Machine-learning estimates, not calculations

| crystal | symmetry | system | functional | remark | result |
|---|---|---|---|---|---|
| bixbyite In2O3 | Ia-3 | complex of substitutional silver on the indium sublattice and magnesium on the indium site | estimated HSE06 | shallow levels aren't counted | E(-1/-2) − E_VBM 1.82 eV |
| α-Al2O3 | - | Li substituting for Al and the C interstitial side by side | surrogate HSE06 | shallow levels aren't counted | 0/-1 thermodynamic level (from VBM) 3.66 eV |
| quartz-type GeO2 | - | Co_i defect next to one P atom in place of a host O atom | ML-predicted HSE06 | - | binding energy (positive if they attract) (Fermi level at the conduction band's bottom) 0.8 eV |
| rutile TiO2 | P42/mnm | Na at a site normally held by Ti next to a single Ti atom replacing O | ML-HSE06 | - | neutral-state association energy 7.51 eV |
| ZnS | F-43m | W interstitial in charge state +3, zinc-blende | surrogate HSE06 | - | energy barrier for diffusion (excluding formation) 1.38 eV |
| beta-Si3N4 | P63/m | B_Si-Sn_Si pair | surrogate HSE06 | shallow levels aren't counted | -1/-3 charge-state transition energy above the VBM 4.69 eV |
| antiferrodistortive SrTiO3 | - | nearest-neighbor pair of zirconium substituting for titanium and sodium substituting for strontium | ML-predicted HSE06 | shallow levels aren't counted | transition level for 0/-1 relative to the VBM 0.48 eV |
| β-Ga2O3 | - | Hf atom occupying a Ga site next to Na substituting for Ga | ML-estimated HSE06 | shallow levels aren't counted | E(+1/0) − E_VBM 0.76 eV |
| HfO2 | Pca21 | 1NN complex of Ni at an interstitial site with Si on the O sublattice | ML-predicted HSE06 | - | binding energy of the +1 complex 1.35 eV |
| rock-salt MgO | - | In on Mg's site next to P on Mg's site | ML-HSE06 | - | fixed-charge binding energy for In_Mg(0) + P_Mg(-1) → In_Mg–P_Mg(-1) 1.28 eV |
| wurtzite GaN | P63mc | nitrogen vacancy next to interstitial beryllium | ML-estimated HSE06 | - | association energy for v_N(+1) + Be_i(+2) → v_N–Be_i(+3) -0.49 eV |
| BN | F-43m | 1NN complex of one Cu atom in an interstitial position with a vacancy on the B sublattice | ML-estimated HSE06 | - | fixed-charge binding energy (q = 0) 4.95 eV |